Output of a DFT surrogate for possibly hypothetical materials (not calculations):

We ran ML-r2SCAN+U on ZnNi<sub>2</sub>SO<sub>6</sub> in P1, #1 (remark: without LO-TO splitting) and found that its ω<sub>max</sub>(Γ) is 934 cm^-1.

When the (210) facet of NaBaAs in Pnma, #62 is calculated with ML-r2SCAN+rVV10, the ionization potential is 3.37 eV.

When the Al<sub>0.875</sub>Ga<sub>0.125</sub>P<sub>0.6875</sub>Sb<sub>0.3125</sub>/Si<sub>0.78125</sub>Ge<sub>0.21875</sub> interface (substrate: In<sub>0.375</sub>Al<sub>0.625</sub>P(001)) is calculated with ML-HSE06+SOC (remark: this method failed a lab check), the band offset CBM(Si<sub>0.78125</sub>Ge<sub>0.21875</sub>) − CBM(Al<sub>0.875</sub>Ga<sub>0.125</sub>P<sub>0.6875</sub>Sb<sub>0.3125</sub>) is -0.29 eV.

We ran ML-r2SCAN on Zr<sub>2</sub>ON<sub>2</sub> in P-62m, #189 and found that its shear modulus is 86 GPa.